ML estimates:

Cu3Ni2Pt2 (space group C2/m)
functional: ML-DFT (r2SCAN)
C<sub>12</sub>: 175 GPa

Cr(110) on top of MoSi<sub>2</sub>(101) (molybdenum disilicide structure)
functional: ML-r2SCAN+rVV10
interfacial separation: 1.90 Å

Ba2SrCu2HgO6 (space group P4/mmm)
functional: ML-DFT (r2SCAN)
fractional change in magnetic moment per fractional change in volume: 0.20

Ti<sub>6</sub>Re<sub>2</sub>Os<sub>3</sub>Hg<sub>5</sub> (space group P4/mmm, tetragonal)
functional: ML-r2SCAN+rVV10
imaginary part of the dielectric constant at a wavelength of 633 nm: 29.1